Surrogate-model predictions

According to ML-r2SCAN+rVV10, NdS(100) (Fm-3m)/CuAu(110) (P4/mmm) has a W_sep of 1.7 J/m².
According to ML-r2SCAN+rVV10, TaMoN(001) (P4/nmm)/Er(10-11) (P63/mmc) has a W_sep of 2.7 J/m².
According to ML-r2SCAN+rVV10, YP(100) (Fm-3m)/AuSn(10-10) (P63/mmc) has a W_sep of 0.9 J/m².
According to ML-r2SCAN+rVV10, Hf3AlN(001) (Cmcm)/KAgO(101) (I4/mmm) (remark: this method failed a lab check: work of separation) has a W_sep of 1.9 J/m².
At the ML-r2SCAN+rVV10 level, ZrAl3(001) (I4/mmm)/AgAlSe2(101) (I-42d) (remark: this method failed a lab check: work of separation) shows a W_sep of 1.4 J/m².
According to ML-r2SCAN+rVV10, W2C(010) (Pbcn)/YGe3(010) (Cmcm) has a W_sep of 3.4 J/m².
According to ML-r2SCAN+rVV10, Pm-3m PrB6(111) on Pm-3m ThRh3(110) has a W_sep of 3.5 J/m².
According to ML-r2SCAN+rVV10, PtCoO2(0001) (R-3m)/HfSi(001) (Pnma) has a W_sep of 5.4 J/m².